Machine-learning estimates, not calculations

| formula | symmetry | case | method | remark | transition level above valence band (+8/+7) [eV] |
|---|---|---|---|---|---|
| o-HfO2 | Pca21 | Cr_i defect as a nearest neighbour of the P_O substitutional defect | ML-estimated HSE06 | shallow levels aren't counted | 1.25 |